# A fitted model's guesses for real and hypothetical materials (not calculations)

Crystal, Space group, Case, Theory, Remark, Result
beta-ZnMoO4, -, "(001)-oriented surface, from the bulk band edges", ML-HSE06 hybrid DFT, -, E_vac − E_VBM 9.0 eV
Pnma NiSi(001) on F-43m GaAs(100), -, -, ML-r2SCAN+rVV10 with HSE06 band edges, this method failed a lab check, electron injection barrier 0.9 eV
Ba6Mg23, Fm-3m, -, ML-r2SCAN+rVV10, -, bulk modulus B0 27 GPa
PrZn2, Imma, (001)-oriented surface, ML-r2SCAN meta-GGA, -, work function Φ 2.8 eV
C24H22P3N28, C2, -, ML-r2SCAN+rVV10, -, effective hole mass 16 m0
HoCd2NbO6, P21, -, ML-r2SCAN meta-GGA, -, E_f -2.6 eV/atom
GeWO5, P212121, -, ML-r2SCAN and r2SCAN+rVV10, -, εs 15
Ba2BiFeTe5, Pnma, "paired Ba-on-Bi and Bi-on-Ba antisites, charge: 0", ML-r2SCAN+rVV10, -, antisite pair formation energy (nearby sites) 1.1 eV
LiAl5S8, C2/m, -, ML-r2SCAN meta-GGA, -, predicted energy band gap 2.4 eV
melt-quenched amorphous C50N26P24 (density 3.587 g/cm³), -, -, ML-r2SCAN+rVV10, a learned potential made the glass, elastic modulus 567 GPa
Si4Ag6Ir3Au3S18, Pbam, -, ML-HSE06 hybrid DFT, -, high-frequency dielectric constant 7.3
melt-quenched amorphous S6Se94, -, -, ML-r2SCAN with HSE06's shift, a learned potential made the glass; this method failed a lab check, predicted optical band gap (Tauc) 1.5 eV
ordered Ta0.5Nb0.5Pt, P6/mmm, -, ML-r2SCAN meta-GGA, -, bulk modulus B0 263 GPa
YScO3/SrTiO3 on YScO3(001), -, -, an ML model of a dielectric-dependent hybrid + spin-orbit coupling, this method failed a lab check, valence band offset ΔEv (positive if lower in SrTiO3) -0.3 eV
Th2C, P42/mnm, -, ML-DFT (PBEsol), -, electron-phonon resistivity at 300 K 47 micro-ohm cm
ZnPtF6, R-3, "S on F's site, in the growth that favours it most", ML-r2SCAN with HSE06 band edges, further charges may be stable, formation energy with the Fermi level at midgap 3.7 eV
Ni6Pt24PbBi, P4/mmm, -, ML-r2SCAN meta-GGA, -, predicted energy band gap 0.0 eV
Al3Cu10Ge2P5, Cmcm, -, ML-r2SCAN+rVV10, -, E_f -0.1 eV/atom
Ba4MgSe2O10, Cm, -, ML-r2SCAN meta-GGA, -, predicted energy band gap 3.1 eV
melt-quenched amorphous Ge26P56Te18, -, -, ML-r2SCAN+rVV10, a learned potential made the glass, density 4.0 g/cc
CuCoO2, R-3m, -, ML-r2SCAN+U, without LO-TO splitting, highest optical phonon frequency at Γ 732 cm-1
"anosovite-type Ta3N5(110)/rhombohedral MgTiO3(01-12) interface, lattice match 2", -, -, ML-r2SCAN+rVV10 with HSE06 band edges, -, valence band offset ΔEv (positive if lower in MgTiO3) 2.3 eV
MgF2, Cmc21, -, ML-HSE06+D3, -, E_f -3.7 eV/atom
Ca2SiSb2, P63/mmc, -, ML-r2SCAN+rVV10, -, plasma frequency 1.3 eV
LuIn on amorphous SiO2, -, -, ML-r2SCAN meta-GGA, a learned potential made the glass; this method failed a lab check, effective work function of the metal on the dielectric 3.6 eV
antifluorite Na2O(110)/cubic HfB12(100) stack, -, -, ML-r2SCAN+rVV10, this method failed a lab check, work of separation W_sep 2.4 J/m^2
Na2Sr2Si2O7, P-31m, -, ML-HSE06 hybrid DFT, -, predicted energy band gap 5.7 eV
Ti4CSb2N, P-3m1, "neutral N vacancy, N-rich", ML-r2SCAN meta-GGA, -, formation energy E_f 3.6 eV
Sr2HfMo2SO11, I4/m, sulfur antisite on the strontium site, ML-HSE06 hybrid DFT, further charges may be stable, ε(0/-1) − Ev 2.4 eV
Nb6Cr5Mn, Immm, -, ML-r2SCAN meta-GGA, -, shear modulus μ 61 GPa
TlGe3SbTe6, P21/c, -, ML-r2SCAN+rVV10, -, bulk modulus B0 23 GPa
AuON2, P63/mmc, (21-30) surface, ML-DFT (PBEsol), -, γ_surf 0.1 J/m^2